{"formula": "amorphous Si0.9Gd0.1O1.95 on GaN", "xc": "ML-r2SCAN with hybrid band edges", "remark": "a learned potential made the glass; this method failed a lab check", "CBO (Si₀.₉Gd₀.₁O₁.₉₅ relative to GaN) [eV]": 3.94}
{"formula": "Pt₂CoNi", "sg": "Cmmm", "xc": "ML-r2SCAN", "heat of formation [eV per atom]": -0.12}
{"formula": "Si₀.₇₁₈₇₅Ge₀.₂₈₁₂₅/Si₀.₆₅₆₂₅Ge₀.₃₄₃₇₅ interface grown on Ge₀.₉Sn₀.₁(001)", "xc": "ML-HSE06 + SOC", "remark": "this method failed a lab check", "conduction band offset ΔE_c (positive if lower in Si₀.₇₁₈₇₅Ge₀.₂₈₁₂₅) [eV]": 0.05}
{"formula": "bilayer Nb2Te3", "xc": "ML-r2SCAN+rVV10", "remark": "this method failed a lab check", "work of adhesion (W_ad) [J m-2]": 0.369}
{"formula": "ZnSe/Al0.6875Ga0.3125As0.875P0.125 on GaAs(001)", "xc": "ML-HSE06 + SOC", "remark": "this method failed a lab check", "conduction band offset ΔE_c (positive if lower in ZnSe) [eV]": 0.22}
{"formula": "V₂AlB₈SbC", "sg": "C2/m", "case": "neutral missing C atom, carbon chemical potential at its upper limit", "xc": "ML-r2SCAN", "ΔE_f [eV]": 1.48}
{"formula": "GaAs₀.₉₃₇₅P₀.₀₆₂₅/In₀.₁₂₅Ga₀.₈₇₅As₀.₂₅P₀.₇₅ interface grown on GaAs₀.₃₇₅Sb₀.₆₂₅(001)", "xc": "ML-HSE06 + SOC", "remark": "this method failed a lab check", "conduction band offset ΔE_c (positive if lower in GaAs₀.₉₃₇₅P₀.₀₆₂₅) [eV]": 0.23}
{"formula": "BeO(112̄0) (P6₃mc) covered by ScPd₃(110) (Pm3̄m), fit 3", "xc": "ML-r2SCAN+rVV10 with HSE06 band edges", "remark": "this method failed a lab check", "Schottky barrier height for electrons [eV]": 4.88}